tetragonal PdHg(110) with a trigonal Sc2C(0001) overlayer / ML-r2SCAN+rVV10 (remark: this method failed a lab check) / ideal work of separation 3.17 J m⁻²
W(110) (Im-3m) with a tetragonal MgF2(101) overlayer, lattice match 2 / ML-r2SCAN+rVV10 (remark: this method failed a lab check) / ideal work of separation 1.09 J m⁻²
hexagonal SrP(10-10) with a cubic Ag(111) overlayer / ML-r2SCAN+rVV10 (remark: this method failed a lab check) / ideal work of separation 1.38 J m⁻²
hexagonal MnSb(10-10) with a tetragonal Sn(101) overlayer / ML-r2SCAN+rVV10 (remark: this method failed a lab check) / ideal work of separation 1.06 J m⁻²
cubic MgAg(100) with a tetragonal Mo2N(101) overlayer / ML-r2SCAN+rVV10 (remark: this method failed a lab check) / ideal work of separation 3.20 J m⁻²
monoclinic Ba2Bi2O5(10-1) with a trigonal SrGeTeO6(0001) overlayer / ML-r2SCAN+rVV10 (remark: this method failed a lab check) / ideal work of separation 0.94 J m⁻²
cubic RuS2(100) with a cubic BaZrO3(110) overlayer / ML-r2SCAN+rVV10 (remark: this method failed a lab check) / ideal work of separation 1.22 J m⁻²
trigonal Pr2O2Se(0001) with an orthorhombic PdGe(011) overlayer / ML-r2SCAN+rVV10 (remark: this method failed a lab check) / ideal work of separation 0.89 J m⁻²
cubic CdTe(110) with an orthorhombic BaZnOS(010) overlayer / ML-r2SCAN+rVV10 (remark: this method failed a lab check) / ideal work of separation 0.33 J m⁻²
trigonal SrMg2Bi2(0001) with a rhombohedral GeTe(11-20) overlayer / ML-r2SCAN+rVV10 (remark: this method failed a lab check) / ideal work of separation 0.58 J m⁻²
Fm-3m MgS(100) on C2/c Cu6Sn5(001) / ML-r2SCAN+rVV10 (remark: this method failed a lab check) / ideal work of separation 0.68 J m⁻²
tetragonal BaTiO3(110) with an orthorhombic Nb3B4(001) overlayer / ML-r2SCAN+rVV10 (remark: this method failed a lab check) / ideal work of separation 2.18 J m⁻²